compound, space group, functional, remark, result
Pm2MgP2O9, P-1, ML-r2SCAN0, -, formation energy from the elements -3.3 eV/atom
a-H48Si32C20 (ρ = 2.169 g/cm³), -, ML-r²SCAN, a learned potential made the glass, zero-frequency dielectric constant 8